amorphous Mo43N44H13 (mass density 2.087 g cm⁻³) was studied in ML-r2SCAN+rVV10 (remark: a learned potential made the glass), where its per-atom formation energy equals -0.28 eV per atom. Within ML-r2SCAN+rVV10, amorphous Ge20Sb22Te52Se6 (remark: a learned potential made the glass) is found to have a per-atom formation energy of 0.02 eV per atom. amorphous P69B31 (mass density 2.646 g cm⁻³) was studied in ML-r2SCAN+rVV10 (remark: a learned potential made the glass), where its per-atom formation energy equals 0.13 eV per atom. amorphous Si0.51Hf0.49O0.598N0.935 was studied in ML-r2SCAN+rVV10 (remark: a learned potential made the glass), where its per-atom formation energy equals -2.09 eV per atom. Within ML-r2SCAN+rVV10, melt-quenched amorphous Ti21.7Ba19.1Si2.6O34.5N22.1 (remark: a learned potential made the glass) is found to have a per-atom formation energy of -2.55 eV per atom. Co83La12Hf5 glass was studied in ML-r²SCAN (remark: a learned potential made the glass), where its per-atom formation energy equals 0.04 eV per atom. Within ML-r2SCAN+rVV10, amorphous In57H16N27 at 2.223 g/cm³ (remark: a learned potential made the glass) is found to have a per-atom formation energy of -0.05 eV per atom. amorphous Co66N34 (mass density 2.757 g cm⁻³) was studied in ML-r2SCAN+rVV10 (remark: a learned potential made the glass), where its per-atom formation energy equals 0.28 eV per atom. Within ML-r2SCAN+rVV10, amorphous Sc68H25Al7 (mass density 2.124 g cm⁻³) (remark: a learned potential made the glass) is found to have a per-atom formation energy of -0.26 eV per atom. amorphous Ge29Sb3Te58Se10 was studied in ML-r2SCAN+rVV10 (remark: a learned potential made the glass), where its per-atom formation energy equals 0.02 eV per atom. Mo58Ni22B20 glass was studied in ML-r²SCAN (remark: a learned potential made the glass), where its per-atom formation energy equals 0.05 eV per atom. amorphous 64.5SiO2-28GeO2-7.5Ta2O5 (mol%) was studied in ML-r2SCAN+rVV10 (remark: a learned potential made the glass), where its per-atom formation energy equals -2.65 eV per atom. Zr19La43Ti17Ni21 glass was studied in ML-r²SCAN (remark: a learned potential made the glass), where its per-atom formation energy equals -0.01 eV per atom. Within ML-r²SCAN, Ta26Ga46P21Si7 glass (remark: a learned potential made the glass) is found to have a per-atom formation energy of -0.14 eV per atom. Within ML-r2SCAN+rVV10, amorphous Zr86La14 oxide (remark: a learned potential made the glass) is found to have a per-atom formation energy of -3.70 eV per atom. Fe66B24Mo10 glass was studied in ML-r²SCAN (remark: a learned potential made the glass), where its per-atom formation energy equals 0.05 eV per atom. amorphous Al67Nb33 oxide was studied in ML-r2SCAN+rVV10 (remark: a learned potential made the glass), where its per-atom formation energy equals -3.07 eV per atom. Within ML-r2SCAN+rVV10, amorphous Ge28Si25Sn11Te36 (remark: a learned potential made the glass) is found to have a per-atom formation energy of 0.06 eV per atom. amorphous Sn82Ge15Zn3 oxide was studied in ML-r2SCAN+rVV10 (remark: a learned potential made the glass), where its per-atom formation energy equals -1.71 eV per atom. amorphous Sb33As22Ge6S39 was studied in ML-r2SCAN+rVV10 (remark: a learned potential made the glass), where its per-atom formation energy equals -0.07 eV per atom. amorphous As41Te28Se31 was studied in ML-r2SCAN+rVV10 (remark: a learned potential made the glass), where its per-atom formation energy equals 0.05 eV per atom. Within ML-r2SCAN+rVV10, amorphous Sb34Ga13Te53 (remark: a learned potential made the glass) is found to have a per-atom formation energy of -0.07 eV per atom. Within ML-r2SCAN+rVV10, amorphous 74HfO2-21.9SiO2-4.2Al2O3 (mol%) (remark: a learned potential made the glass) is found to have a per-atom formation energy of -3.52 eV per atom. Within ML-r2SCAN+rVV10, amorphous 50ZnO-29BaO-21GeO2 (mol%) (remark: a learned potential made the glass) is found to have a per-atom formation energy of -2.08 eV per atom.